Estimates for ideal, clean interfaces

Pnma strontium hafnate (010) on a P4/nmm strontium hydride chloride (001) substrate; estimated r2SCAN+rVV10; work of separation 0.74 J/m²
P2_1 HZO (001) [ferroelectric hafnia (100)] on a Pa-3 magnesium ditelluride (100) substrate; estimated r2SCAN+rVV10; work of separation 0.79 J/m²